Surrogate-model predictions

Crystal; Space group; System; Method; Remark; Result
SiC; F-43m; substitutional As on the C sublattice diffusing with a C vacancy, q = 0, 3C; ML-predicted HSE06; -; hopping barrier for long-range diffusion 4.67 eV
monoclinic HfO2; P21/c; Li-on-Hf substitution next to one Y atom in place of a host Hf atom; surrogate HSE06; shallow levels aren't counted; ε(-2/-4) referenced to the valence band edge 2.13 eV
monoclinic ZrO2; P21/c; Mg_Zr substitution paired with Y at a Zr site; estimated HSE06; -; complex binding energy, Mg_Zr(+1) + Y_Zr(-1) → Mg_Zr–Y_Zr(0) 0.76 eV
wurtzite GaN; -; Ag atom occupying a Ga site next to P replacing a N atom; surrogate HSE06; -; binding energy (positive if they attract) (Ag_Ga(-1) + P_N(0) → Ag_Ga–P_N(-1)) 0.66 eV